Calculated results with some random noise added

monoclinic HfO2 (space group No. 14), Zr_Hf–V_Hf complex by approximate HSE (remark: the host may rearrange around Zr_Hf–v_Hf(-1); the host may rearrange around v_Hf(-1)) -> pair binding energy (isolated defects minus complex) for Zr_Hf^0 + V_Hf^- -> (Zr_Hf–V_Hf)^- 0.17 eV
diamond-cubic Ge, germanium-vacancy-assisted migration of germanium-site tellurium, charge state -2 by approximate r²SCAN -> E_m (3D) 1.52 eV
alpha-quartz GeO2 (space group P3121), F on O's site next to a vacancy of Ge by approximate HSE (remark: F_O–v_Ge(+1) can rearrange into a lower defect; F_O–v_Ge can rearrange into a lower defect; v_Ge can rearrange into a lower defect) -> pair binding energy (isolated defects minus complex) for F_O^+ + V_Ge^0 -> (F_O–V_Ge)^+ 2.74 eV
fluorite-type CaF2, interstitial germanium diffusion, charge state 0 by approximate r²SCAN -> E_m (3D) 0.81 eV
α-quartz SiO2 (space group P3221), S on O's site next to interstitial Na by approximate HSE -> pair binding energy (isolated defects minus complex) for neutral defects 0.49 eV
orthorhombic Si2N2O (space group No. 36), O_N–V_N complex by approximate HSE (remark: v_N can rearrange into a lower defect) -> pair binding energy (isolated defects minus complex) for O_N^- + V_N^- -> (O_N–V_N)^2- 0.62 eV
tetragonal SrTiO3, interstitial gold diffusion, charge state +1 by approximate r²SCAN -> E_m (3D) 1.72 eV
wurtzite GaN, interstitial argon diffusion, charge state 0 by approximate r²SCAN -> barrier to migration along the (0 0 1) plane 1.07 eV
diamond cubic Si, In_Si–S_Si complex by approximate HSE -> pair binding energy (isolated defects minus complex) for Fermi level in the middle of the gap 1.95 eV
4H-SiC (space group No. 186), Al_Si–F_i complex by approximate HSE -> pair binding energy (isolated defects minus complex) for neutral defects 3.05 eV
2H-AlN, Si_Al–Y_Al complex by approximate HSE -> transition level ε(0/+) measured from the VBM 5.38 eV
monoclinic ZrO2 (space group No. 14), Ba_Zr by approximate HSE (remark: the host may rearrange around Ba_Zr(+1); a lower state of Ba_Zr(+1) may be missing; the host may rearrange around Ba_Zr(0)) -> transition level ε(0/+) measured from the VBM 0.58 eV
theta-Al2O3, Hf_Al–V_O complex by approximate HSE -> pair binding energy (isolated defects minus complex) for Hf_Al^+ + V_O^0 -> (Hf_Al–V_O)^+ 0.11 eV
monoclinic HfZrO4 (space group No. 7), Al_Hf–F_O complex, ordered arrangement of the alloy atoms by approximate HSE -> transition level ε(0/+) measured from the VBM 0.39 eV
bromellite (BeO), F_O–V_O complex by approximate HSE -> pair binding energy (isolated defects minus complex) for F_O^+ + V_O^0 -> (F_O–V_O)^+ -0.31 eV
hexagonal La2O3 (space group P-3m1), N on O's site next to Zr on La's site by approximate HSE (remark: a level of Zr_La(0) may be missing) -> pair binding energy (isolated defects minus complex) for neutral defects 3.18 eV
zincblende GaAs (space group No. 216), C_As–V_As complex by approximate HSE (remark: v_As can rearrange into a lower defect) -> pair binding energy (isolated defects minus complex) for C_As^- + V_As^+ -> (C_As–V_As)^0 0.33 eV
bixbyite Y2O3, yttrium-vacancy-assisted migration of yttrium-site zirconium, charge state -2 by approximate r²SCAN -> E_m (3D) 3.11 eV
zinc-blende SiGe (space group F-43m), As on Si's site next to P on Ge's site, an ordered alloy by approximate HSE (remark: As_Si–P_Ge(+2) can rearrange into a lower defect; As_Si–P_Ge can rearrange into a lower defect) -> transition level ε(+/2+) measured from the VBM 0.09 eV
rocksalt MgO, interstitial chlorine diffusion, charge state +1 by approximate HSE -> E_m (3D) 2.19 eV
rhombohedral LaAlO3 (space group No. 167), H_i–H_i complex by approximate HSE -> pair binding energy (isolated defects minus complex) for H_i^- + H_i^+ -> (H_i–H_i)^0 2.14 eV
cubic BN, C_N–C_N complex by approximate HSE -> pair binding energy (isolated defects minus complex) for C_N^- + C_N^- -> (C_N–C_N)^2- -0.55 eV
c-BAs, As_B–As_B complex by approximate HSE -> pair binding energy (isolated defects minus complex) for As_B^+ + As_B^2+ -> (As_B–As_B)^3+ -0.58 eV
C-type Sc2O3, F_O by approximate HSE -> transition level ε(-/0) measured down from the CBM 0.99 eV
zincblende ZnSe, interstitial bromine diffusion, charge state +1 by approximate r²SCAN -> E_m (3D) 0.43 eV